amorphous Hf0.8Mg0.2O1.8 on 4H-SiC was studied in ML-r2SCAN with hybrid band edges (remark: a learned potential made the glass; this method failed a lab check), where its conduction-edge offset (Hf₀.₈Mg₀.₂O₁.₈ relative to 4H-SiC) equals 0.90 eV. Within ML-r2SCAN with HSE06 band edges, the LaH₂/SiGe (110) metal-semiconductor junction (remark: this method failed a lab check) is found to have an n-type SBH of 0.58 eV. Within ML-r2SCAN with hybrid band edges, Sc₀.₇Si₀.₃O₁.₆₅ on top of 1L-WSe₂ (remark: a learned potential made the glass; this method failed a lab check) is found to have a conduction-edge offset (Sc₀.₇Si₀.₃O₁.₆₅ relative to WSe₂) of 1.90 eV. Within ML-DFT-r2SCAN, Cu₃MoN₄ (100) (C2) is found to have a surface energy σ of 0.91 J m⁻². InP/In0.75Ga0.25As0.625P0.375 on InP(001) was studied in ML-HSE06 + SOC (remark: this method failed a lab check), where its CBO (In₀.₇₅Ga₀.₂₅As₀.₆₂₅P₀.₃₇₅ − InP) equals -0.25 eV. The H interstitial in Zr₃SnO₈ (I4̄2m) was studied in an ML model of the study of a defect (r2SCAN, against HSE06's band edges, with one trapped carrier's self-interaction removed) (remark: further charges may be stable), where its defect formation energy E_f (E_F at midgap, most favorable chemical potentials) equals 0.83 eV. Within ML-DFT-r2SCAN, NbMoSi₂N₅ (011̄2) (P3m1) is found to have a surface energy σ of 2.43 J m⁻². Fd-3m Pd13Te3(110) on Pmn21 Ag3PSe4(010) was studied in ML-r2SCAN+rVV10 with HSE06 band edges (remark: this method failed a lab check), where its n-type SBH equals 0.64 eV. Within ML-r2SCAN+rVV10, Cmcm Hf₃AlN (021)/P2/c InTaO₄ (110) (remark: this method failed a lab check) is found to have a work of interfacial separation of 3.24 J m⁻². Within ML-DFT-r2SCAN, MgCoSn₃ (C2/m) is found to have a formation enthalpy of 0.05 eV/atom. HfAg (001) (P4/nmm) was studied in ML-DFT-r2SCAN, where its surface energy σ equals 1.30 J m⁻². ZnBe5O6 (P31m) (temperature: 300) was studied in ML-DFT-r2SCAN, where its isotropic average of the lattice thermal conductivity tensor at 300 K without isotopic disorder (phonon Boltzmann equation, r2SCAN meta-GGA) equals 50 W/mK. a GaAs₀.₃₇₅Sb₀.₆₂₅/In₀.₆₂₅Ga₀.₃₇₅As heterostructure, (001) orientation, at the in-plane lattice constant of InAs was studied in ML-HSE06 + SOC (remark: this method failed a lab check), where its CBO (In₀.₆₂₅Ga₀.₃₇₅As − GaAs₀.₃₇₅Sb₀.₆₂₅) equals -0.47 eV. Within ML-DFT-r2SCAN, TiCo4Al (F-43m) is found to have a K_0 of 180 GPa. Within ML-DFT-r2SCAN, BaPb₂O₃ (001) (Pnma) is found to have an ionization energy of 4.23 eV. Within ML-r2SCAN+rVV10, amorphous In65Al17Si18 oxide (remark: a learned potential made the glass) is found to have a mass density (ρ) of 5.52 g/cm3. Ho₂Mg₄FeCo₃Au₈ (Immm) was studied in ML-DFT-r2SCAN, where its electron-phonon resistivity at 300 K equals 27.8 μΩ-cm. A Li substitutional on Sr in Ba₃SrZn₂W₂O₁₂ (R3m) (in the growth regime where the defect forms most readily) was studied in ML-r2SCAN with HSE06 band edges (remark: further charges may be stable), where its midgap formation energy equals 1.23 eV. K₈TaNb₇O₂₄ (R3) was studied in ML-DFT-r2SCAN, where its optical dielectric constant equals 4.51. Fm3̄m CaO (100)/Im3̄m W (110) was studied in ML-r2SCAN+rVV10 (remark: this method failed a lab check), where its work of interfacial separation equals 1.32 J m⁻². Nb₈InC₄ (C2/m) was studied in ML-DFT-r2SCAN, where its modulus of elasticity in shear equals 87 GPa. Ho₂Sc₃S₆ (C2/m) was studied in ML-DFT-r2SCAN (remark: 4f levels left out), where its estimated band gap equals 0.00 eV. a GaAs/In₀.₇₅Ga₀.₂₅As heterostructure, (001) orientation, at the in-plane lattice constant of InP was studied in ML-HSE06 + SOC (remark: this method failed a lab check), where its CBO (In₀.₇₅Ga₀.₂₅As − GaAs) equals -0.35 eV. Within ML-DFT-r2SCAN, the (001) face of cadmium cobaltite (CdCo₂O₄) (P2₁/m) is found to have a DFT-r2SCAN adsorption energy of atomic hydrogen of -0.52 eV. The (001) face of dibarium silicide (Ba₂Si) (Pnma) was studied in ML-DFT-r2SCAN, where its WF equals 1.95 eV. A neutral vacant O site in strontium oxide (SrO) (P4/nmm) (O-rich limit) was studied in ML-DFT-r2SCAN, where its formation energy equals 6.57 eV. Zr₂Sb₂TeS (Imm2) was studied in ML-DFT-r2SCAN, where its unscreened plasma frequency equals 1.13 eV. Within ML-DFT-HSE06, a Zr substitutional on Si in Zn₂Si₂AsP₃ (C2) (remark: further charges may be stable) is found to have a (0/-1) defect level above the top of the valence band of 1.68 eV. Within ML-r2SCAN+U, Ta₂AlO₆ (P4₂/mnm) is found to have an average linear thermal expansivity at T = 300 K of 4.4 ×10⁻⁶ K⁻¹. Within ML-r2SCAN+rVV10, bilayer MoAg2Se4 (remark: this method failed a lab check) is found to have an interlayer separation energy of 0.290 J m⁻². Within ML-r2SCAN+rVV10, R3̄m Bi (011̄2)/P31c Ge₃N₄ (101̄0) (remark: this method failed a lab check) is found to have a work of interfacial separation of 1.39 J m⁻². MnInF₅ (Pbam) was studied in ML-r2SCAN+U, where its average electron effective mass equals 0.54 m_e.